Machine-learning estimates, not calculations

Within estimated r2SCAN+rVV10, Au (111) in contact with B-ended rhombohedral MoB2-type MoB$_2$ (0001) (remark: this method has passed no lab check, and failed one on pairs that react) is found to have an interfacial cleavage energy of 2.4 J/m^2.
Within estimated r2SCAN+rVV10, the Os (10-10)/ZrSi$_2$ (010) interface is found to have a work of separation (WoS) of 4.8 J/m^2.
Within estimated r2SCAN+rVV10, the Zr$_5$Te$_4$ (100)/HfRu (110) interface is found to have a work of separation (WoS) of 1.7 J/m^2.
Within estimated r2SCAN+rVV10, the TiW (111) [bcc (111)]/TiTc (111) interface is found to have a work of separation (WoS) of 7.9 J/m^2.